Task: estimate the ML model of a dielectric-dependent hybrid + SOC result for the junction between CaHf0.25Ti0.75O3 and SrTiO3, coherently strained to (001)-oriented Ba0.5Pb0.5Zr0.5Ge0.5O3 (remark: this method failed a lab check).
Answer: valence band offset ΔE_v (positive if lower in SrTiO3) -0.33 eV